crystal	method	remark	hole barrier from the first layer into the second [eV]
InAsP (P fraction 0.25)/In<sub>0.75</sub>Ga<sub>0.25</sub>As<sub>0.5</sub>P<sub>0.5</sub> heterojunction grown on GaSb(001)	ML-HSE06 + SOC	this method failed a lab check	-0.04